Properties predicted by machine learning for known or invented materials:

At the ML-r2SCAN level, Y6Ti4Ni6Ge3B8N6 (space group P-3m1, trigonal) shows a largest principal plasma frequency of 3.0 eV.